the Sc0.7Ti0.3O1.65/GaN interface was studied in ML-r2SCAN with hybrid band edges (remark: a learned potential made the glass; this method failed a lab check), where its conduction-edge offset (insulator relative to the semiconductor) equals 1.26 eV.

a-In0.4Sn0.29Al0.18Zn0.13O1.58 was studied in ML-r2SCAN+rVV10 (remark: a learned potential made the glass), where its elastic modulus equals 118 GPa.

The (111) surface of Y3TiO6 (Cmmm) (from the bulk band edges) was studied in ML-r2SCAN+U, where its ionization energy equals 3.46 eV.

amorphous Ir77P13Zr10 oxide was studied in ML-DFT-r2SCAN (remark: a learned potential made the glass), where its low-frequency dielectric constant equals 13.4.

Within ML-r2SCAN+rVV10, amorphous S51Zn34W15 oxide (remark: a learned potential made the glass) is found to have an elastic modulus of 43.5 GPa.

Within ML-PBEsol+U, Sr3Cu2O5 (Immm, orthorhombic) is found to have a static dielectric constant ε0 of 15.1.

Within ML-DFT-r2SCAN, Cd in Rh at 900 K is found to have a free energy of grain boundary segregation of -0.58 eV.

Within ML-r2SCAN+U, nickel diarsenate (Ni2As2O7) (Cm, monoclinic) is found to have a shear modulus of 54 GPa.

Within ML-DFT-r2SCAN, NiIn4C2 (Pm, monoclinic) is found to have an electrical resistivity at 300 K of 16.3 micro-ohm cm.

Within ML-HSE06 with spin–orbit coupling, the interface of Al0.625Ga0.375N with In0.0625Al0.1875Ga0.75N (substrate: GaN(0001)) (remark: this method failed a lab check) is found to have a valence band lineup (first layer measured from the second layer) of -0.31 eV.

Within an ML model of a dielectric-dependent hybrid with spin–orbit coupling, β-Al1.25Ga0.75O3/β-In0.25Ga1.75O3 on β-Al0.25Ga1.75O3(−201) (remark: this method failed a lab check) is found to have a valence band lineup (first layer measured from the second layer) of -0.42 eV.

Within ML-r2SCAN+rVV10 with HSE06 band edges, ZrSiTe/monolayer PtSe2 (remark: this method failed a lab check) is found to have a ΦBn of 0.95 eV.

Within ML-r2SCAN+rVV10, the ScSe3 bilayer (remark: this method failed a lab check) is found to have a W_sep of 0.380 J m⁻².

orthorhombic SrNbO3 (010) covered by NiAs-type RhTe (10-11) was studied in ML-r2SCAN+rVV10 (remark: this method failed a lab check), where its ideal work of separation equals 1.70 J m⁻².

a benitoite-type BaTiSi3O9 (0001)/tetragonal InGaAs2 (100) [zincblende (110)] heterostructure was studied in ML-r2SCAN+rVV10 with HSE06 band edges, where its valence band lineup (film measured from the substrate) equals -2.94 eV.

RbCo5S8 (C2/m, monoclinic) was studied in ML-DFT-HSE06, where its electronic part of the relative permittivity (εel) equals 11.9.

Ir2MoSn (P4/mmm, tetragonal) was studied in ML-DFT-r2SCAN, where its plasma frequency ωp equals 5.75 eV.

Within an ML model of a learned potential, a-As0.09Sb0.36Se0.41S0.14 is found to have a ρ_mass of 4.84 g/cm^3.

Sc2MgGaN (P4/mmm, tetragonal) was studied in ML-DFT-r2SCAN, where its estimated band gap equals 0.00 eV.

Within ML-r2SCAN with HSE06's shift, a-In0.35Ge0.2Se0.45 (remark: a learned potential made the glass; this method failed a lab check) is found to have an estimated Tauc gap of 0.57 eV.

Within ML-r2SCAN+rVV10, K2Ba14Si7Se28S2 (P21212, orthorhombic) (remark: without LO-TO splitting) is found to have a top zone-centre optical mode of 520 1/cm.

Ba2AgAu (Amm2, orthorhombic) was studied in ML-DFT-r2SCAN, where its formation energy equals -0.52 eV per atom.

the LiCoH3Br bilayer was studied in ML-r2SCAN+rVV10 (remark: this method failed a lab check), where its W_sep equals 0.296 J m⁻².

Within ML-DFT-r2SCAN, the interface between TiRh3 and Si (110) is found to have an interfacial energy γ of -1.21 J m⁻².

ordered ScSe0.75S0.25 (Cmmm, orthorhombic) was studied in ML-DFT-r2SCAN, where its electrical resistivity at 300 K equals 58 micro-ohm cm.

Within ML-DFT-r2SCAN, YCdAu (C2/m, monoclinic) is found to have an unscreened plasma frequency ωp from the r²SCAN functional of 4.12 eV.

Within ML-r2SCAN with HSE06 band edges, Nb2AlC on Ge(111) (remark: this method failed a lab check) is found to have a ΦBn of 0.48 eV.

the B0.8Ta0.2O1.7/Si interface was studied in ML-r2SCAN with hybrid band edges (remark: a learned potential made the glass; this method failed a lab check), where its conduction-edge offset (insulator relative to the semiconductor) equals 1.66 eV.

C10Mn10ClNO3S (P-1, triclinic) was studied in ML-r2SCAN+rVV10, where its effective mass of holes equals 5.2 m_0.

Within ML-r2SCAN with hybrid band edges, the Ba0.5Zn0.5O0.73N0.18/monolayer MoS2 interface (remark: a learned potential made the glass; this method failed a lab check) is found to have a conduction-edge offset (insulator relative to the semiconductor) of 1.96 eV.

Within ML-r2SCAN+rVV10, amorphous As29Ge8Te50S13 (remark: a learned potential made the glass) is found to have a formation energy per atom of 0.05 eV per atom.

Pb (001) on a C (0001) (graphite type) substrate was studied in ML-r2SCAN+rVV10 (remark: this method failed a lab check), where its ideal work of separation equals 0.34 J m⁻².